Rough figures, taken from calculations and perturbed at random

HfZrO4 [Pc], Y replacing a Hf atom next to the O vacancy, an ordered alloy by approximate HSE06 => transition level for 0/-1 relative to the VBM 4.65 eV
sapphire (Al2O3), Cl_O-Zn_Al pair by approximate HSE06 => binding energy (positive if they attract) (Cl_O(+1) + Zn_Al(-1) → Cl_O–Zn_Al(0)) 0.79 eV
polar orthorhombic HfO2, Ta substituting for Hf by approximate HSE06 => 0/-1 thermodynamic level (from VBM) 5.07 eV
crystalline InGaZnO4, with Ga and Zn ordered in rows, F_O-Sn_Ga pair by approximate HSE06 => energy lowering upon pairing, F_O(+1) + Sn_Ga(+1) + 2 e⁻ → F_O–Sn_Ga(0) -0.01 eV
wurtzite GaN, first-neighbour pair formed by Sn substituting for Ga and an empty Ga lattice site by approximate HSE06 => -1/-2 ionization level above the VBM 2.01 eV
β-Ga2O3, sulfur on the oxygen site paired with a Li_i interstitial by approximate HSE06 => pair binding energy (S_O(+2) + Li_i(+1) → S_O–Li_i(+3)) -0.62 eV
GaAs [F-43m], Ge migration by the vacancy mechanism, zinc-blende, on Ga's site, paired with a vacancy of Ga, charge -2 by approximate r2SCAN => rate-limiting migration barrier (in all three dimensions) 2.53 eV
Y2O3 [Ia-3], interstitial Sn diffusion, bixbyite, charge 0 by approximate r2SCAN (remark: The lowest form's or the saddle's largest moves, in the smaller cell and then in HSE06, add up to over 0.8 Å, so HSE06's value is less sure) => energy barrier for diffusion (excluding formation) (in all three dimensions) 1.39 eV